Machine-learning estimates (not simulated directly).

When tetragonal Ca1 Os1 Si3 in I4mm, no. 107 is calculated with ML-r2SCAN, the Debye temperature is 324 K.

When orthorhombic Co1 Ge2 V5 in Pbcm, no. 57 is calculated with ML-r2SCAN, the Debye temperature is 518 K.

We ran ML-r2SCAN+rVV10 on tetragonal Ir1 S2 Sr3 in I4/mmm, no. 139 and found that its Debye temperature is 260 K.

When tetragonal In2 Mn1 Rh9 in P4/mmm, no. 123 is calculated with ML-r2SCAN, the Debye temperature is 369 K.

When tetragonal Ga1 Ge4 Pd3 Sr2 in P-4m2, no. 115 is calculated with ML-r2SCAN, the Debye temperature is 247 K.

We ran ML-r2SCAN+rVV10 on tetragonal Nb1 S3 Se1 Sn9 in P4mm, no. 99 and found that its Debye temperature is 234 K.

When tetragonal Al1 Ga2 Pt9 in P4/mmm, no. 123 is calculated with ML-r2SCAN, the Debye temperature is 299 K.

When HfPd5Te2 in I4/mmm is calculated with ML-r2SCAN, the Debye temperature is 206 K.

When orthorhombic Ge1 Mg1 N2 in Pna2$_1$, no. 33 is calculated with ML-r2SCAN, the Debye temperature is 671 K.

We ran ML-r2SCAN+rVV10 on monoclinic Cd1 H4 Mo6 O4 S2 in P2$_1$/m, no. 11 and found that its Debye temperature is 371 K.

When FrBiP2O7 in Pmc21 is calculated with ML-r2SCAN, the Debye temperature is 267 K.

We ran ML-r2SCAN on monoclinic C1 Mn2 P2 Sc2 in C2/m, no. 12 and found that its Debye temperature is 548 K.

We ran ML-r2SCAN on monoclinic Ag3 Pd2 Pt2 Zn1 in Pm, no. 6 and found that its Debye temperature is 251 K.

We ran ML-r2SCAN on orthorhombic Co2 Ir5 Zr1 in Amm2, no. 38 and found that its Debye temperature is 381 K.

We ran ML-r2SCAN on CaB2Se4 in P21/c and found that its Debye temperature is 277 K.

We ran ML-r2SCAN on rhombohedral Co5 Ga4 In9 Y1 in R32, no. 155 and found that its Debye temperature is 299 K.

When monoclinic Ca2 Ir1 Li8 O8 in P2$_1$/c, no. 14 is calculated with ML-r2SCAN, the Debye temperature is 583 K.

We ran ML-r2SCAN on triclinic Nb3 Rh2 Si4 in P1, no. 1 and found that its Debye temperature is 492 K.

We ran ML-r2SCAN on trigonal Ba1 Cu3 In1 S4 in P3$_2$21, no. 154 and found that its Debye temperature is 294 K.

When orthorhombic Ru1 Ti1 W2 in Immm, no. 71 is calculated with ML-r2SCAN, the Debye temperature is 413 K.

When Cs2(N3)I in P4/mbm is calculated with ML-r2SCAN+rVV10, the Debye temperature is 170 K.

We ran ML-r2SCAN on tetragonal Al1 Pt1 Sc2 in P4/mmm, no. 123 and found that its Debye temperature is 330 K.

We ran ML-r2SCAN on cubic Ca1 Si1 Y3 in Pm-3n, no. 223 and found that its Debye temperature is 302 K.

We ran ML-r2SCAN+rVV10 on monoclinic Ni1 Rh1 Te4 in P2/m, no. 10 and found that its Debye temperature is 210 K.